Estimates, from a fitted model

For each compound: ML-estimated optical refractive index; ML-estimated Debye θ [K]
Cs2BH4ClO4, 1.55, 240
NH4NiF3, 1.49, 450
(NH4)2ZnCl4, 1.61, 280
K4Ce3Ag3S8, 2.22, 220
Mg(CN)2, 1.42, 280
Sr3Al2Ge3O12, 1.78, 570
Fe(LiO)3, 1.92, 610
Al0.23Ga0.77As, 3.27, 350
LiRbTeO4, 1.63, 290
CsNaTiH6, 1.78, 290
NaFe2H3N2O8 [P-1], 1.82, 370
RbAlS2O6, 1.61, 360
PbSeS3, 2.98, 180
CaZn5Se6, 2.42, 250
Rb3NaFeBr6, 1.68, 150
MnAlPO5, 1.63, 540